Surrogate-model predictions

At the surrogate r2SCAN+rVV10 level, orthorhombic OsP2(001) on top of tetragonal Zr3GeO8(101) shows an interfacial work of separation of 2.04 J m⁻².
According to surrogate r2SCAN+rVV10, tetragonal Zr2Si(211) on top of tetragonal Sn(110) has an interfacial work of separation of 2.3 J m⁻².
According to surrogate r2SCAN+rVV10, cubic NaF(100) on top of tetragonal TlInTe2(211) has an interfacial work of separation of 0.32 J m⁻².
According to surrogate r2SCAN+rVV10, P6/mmm LaZn5(10-10) on I4/mcm Ni2B(110) has an interfacial work of separation of 3.84 J m⁻².
According to surrogate r2SCAN+rVV10, orthorhombic PdGe(111) on top of orthorhombic Nb5B6(010) has an interfacial work of separation of 3.58 J m⁻².
According to surrogate r2SCAN+rVV10, trigonal GeO2(10-11) on top of tetragonal Rb2CaH4(001) has an interfacial work of separation of 1.21 J m⁻².
According to surrogate r2SCAN+rVV10, cubic ScB12(100) on top of orthorhombic LiC(011) (remark: this method failed a lab check: work of separation) has an interfacial work of separation of 1.68 J m⁻².
According to surrogate r2SCAN+rVV10, Fm-3m LaSe(100) on Pnma PdGe(101) has an interfacial work of separation of 1.77 J m⁻².
At the surrogate r2SCAN+rVV10 level, Heusler Co2FeSi(110) on top of tetragonal AlInAs2(001) [zincblende (100)] (remark: this method failed a lab check: work of separation) shows an interfacial work of separation of 1.71 J m⁻².
At the surrogate r2SCAN+rVV10 level, MAX-phase Ti2GaN(0001) on top of hexagonal Nb2GaC(0001) shows an interfacial work of separation of 5.41 J m⁻².
At the surrogate r2SCAN+rVV10 level, cubic Ir(110) on top of tetragonal MgF2(100) (remark: this method failed a lab check: work of separation) shows an interfacial work of separation of 0.56 J m⁻².
At the surrogate r2SCAN+rVV10 level, hexagonal Ru7B3(11-20) on top of hexagonal MoTe2(0001) (remark: this method failed a lab check: work of separation) shows an interfacial work of separation of 1.53 J m⁻².
At the surrogate r2SCAN+rVV10 level, Mo(110) on Ni2Si(101) (Co2Si structure) (remark: this method has passed no lab check, and failed one on pairs that react) shows an interfacial work of separation of 4.64 J m⁻².
According to surrogate r2SCAN+rVV10, orthorhombic CaTi2O4(021) on top of δ-NbN(100) has an interfacial work of separation of 2.66 J m⁻².
According to surrogate r2SCAN+rVV10, cubic GaAs(100) on top of ferroelectric orthorhombic ZrO2(100) has an interfacial work of separation of 0.63 J m⁻².
According to surrogate r2SCAN+rVV10, hexagonal Hf(0001) on top of trigonal Ni2In3(01-11) has an interfacial work of separation of 3.07 J m⁻².
At the surrogate r2SCAN+rVV10 level, R-3m Bi2Se3(0001) on F-43m BeSe(110) shows an interfacial work of separation of 0.21 J m⁻².
According to surrogate r2SCAN+rVV10, tetragonal Si3Ge(110) [diamond structure (100)] on top of scheelite-type CaZnF4(001) has an interfacial work of separation of 1.24 J m⁻².
According to surrogate r2SCAN+rVV10, cubic Pd16S7(110) on top of orthorhombic Rb2ZnCl4(010) (remark: this method failed a lab check: work of separation) has an interfacial work of separation of 0.61 J m⁻².
According to surrogate r2SCAN+rVV10, trigonal MgI2(01-11) on top of orthorhombic BaH2(100) has an interfacial work of separation of 0.79 J m⁻².
According to surrogate r2SCAN+rVV10, orthorhombic Ba2ZnBi2(010) on top of orthorhombic Si2CN4(100) has an interfacial work of separation of 0.71 J m⁻².
According to surrogate r2SCAN+rVV10, fcc Al(111) on top of rock-salt KI(110) (remark: this method failed a lab check: work of separation) has an interfacial work of separation of 0.28 J m⁻².
At the surrogate r2SCAN+rVV10 level, fcc Al(111) on top of hexagonal Nb3Se4(10-10) shows an interfacial work of separation of 1.38 J m⁻².
According to surrogate r2SCAN+rVV10, tetragonal WSi2(001) on top of β-W(100) has an interfacial work of separation of 5.13 J m⁻².